Surrogate-model predictions

Compound  Symmetry  System  Theory  Result
monoclinic HfO2  P21/c  N on O's site next to interstitial Cr  surrogate HSE06  binding energy (positive if they attract) (N_O(-1) + Cr_i(0) → N_O–Cr_i(-1)) 0.31 eV
GaN  -  hafnium–lithium defect pair (Hf_Ga–Li_i)  ML-estimated HSE06  binding energy (positive if they attract) (Fermi level at mid-gap) -0.39 eV